# Neural-network predictions for materials that may not exist (not simulated directly)

Within ML-r2SCAN, monoclinic Mg2BC2 in No. 12 is found to have an absorptive part of the interband relative permittivity at 5 eV of 5.5.
tetragonal WIrZn in No. 99 was studied in ML-r2SCAN, where its absorptive part of the interband relative permittivity at 5 eV equals 14.
Within ML-r2SCAN, PrCo4Al3 in I4/mmm is found to have an absorptive part of the interband relative permittivity at 5 eV of 9.
tetragonal Ta5W4Ru in No. 123 was studied in ML-r2SCAN, where its absorptive part of the interband relative permittivity at 5 eV equals 18.
Zn6In2SbO in Pmmm was studied in ML-r2SCAN, where its absorptive part of the interband relative permittivity at 5 eV equals 3.6.
Within ML-r2SCAN, hexagonal Mg8SiSn3Pt12 in No. 194 is found to have an absorptive part of the interband relative permittivity at 5 eV of 6.3.
Within ML-r2SCAN, orthorhombic Ca3Cu9Ga2 in No. 71 is found to have an absorptive part of the interband relative permittivity at 5 eV of 4.8.
Within ML-r2SCAN, monoclinic Ba2Ca4Ga3CuIr6 in No. 11 is found to have an absorptive part of the interband relative permittivity at 5 eV of 5.4.
tetragonal Nb2CoC2 in No. 128 was studied in ML-r2SCAN, where its absorptive part of the interband relative permittivity at 5 eV equals 12.
Within ML-r2SCAN, hexagonal ScSrZn4 in No. 191 is found to have an absorptive part of the interband relative permittivity at 5 eV of 6.4.
Within ML-r2SCAN, monoclinic Pt5In in No. 12 is found to have an absorptive part of the interband relative permittivity at 5 eV of 5.7.
trigonal CuSi4Ni in No. 162 was studied in ML-r2SCAN, where its absorptive part of the interband relative permittivity at 5 eV equals 11.
Within ML-r2SCAN, monoclinic V3Mo3Ir2W2Au3 in No. 6 is found to have an absorptive part of the interband relative permittivity at 5 eV of 12.
monoclinic Ba2Ti2Zn7Cu2 in No. 12 was studied in ML-r2SCAN, where its absorptive part of the interband relative permittivity at 5 eV equals 6.0.
Within ML-r2SCAN, tetragonal NbRhPdPt in No. 119 is found to have an absorptive part of the interband relative permittivity at 5 eV of 8.1.
Within ML-r²SCAN+rVV10, PdAs3 in R3m is found to have an absorptive part of the interband relative permittivity at 5 eV of 7.5.
Ca4ZnNi4P8Au3 in P3m1 was studied in ML-r2SCAN, where its absorptive part of the interband relative permittivity at 5 eV equals 8.2.
SrPtAl2Si in I4mm was studied in ML-r2SCAN, where its absorptive part of the interband relative permittivity at 5 eV equals 7.1.
orthorhombic Ac2Sc3As2SeO2 in No. 41 was studied in ML-r2SCAN, where its absorptive part of the interband relative permittivity at 5 eV equals 7.2.
Within ML-r²SCAN+rVV10, monoclinic RhTcSe4 in No. 8 is found to have an absorptive part of the interband relative permittivity at 5 eV of 8.4.
Within ML-r2SCAN, orthorhombic NbV7In2Ir3W6 in No. 59 is found to have an absorptive part of the interband relative permittivity at 5 eV of 15.
Ba5Au4Ga in P4/mmm was studied in ML-r2SCAN, where its absorptive part of the interband relative permittivity at 5 eV equals 5.5.
Within ML-r2SCAN, Sr2Fe3AuSb4 in P-4m2 is found to have an absorptive part of the interband relative permittivity at 5 eV of 8.1.
orthorhombic TaNb14Pd in No. 65 was studied in ML-r2SCAN, where its absorptive part of the interband relative permittivity at 5 eV equals 18.